Machine-learning estimates, not calculations

At the estimated HSE level, Be on Al's site next to interstitial Cl in alpha-Al2O3 (R-3c) shows an E_b (positive = bound) for E_F at midgap of 0.82 eV.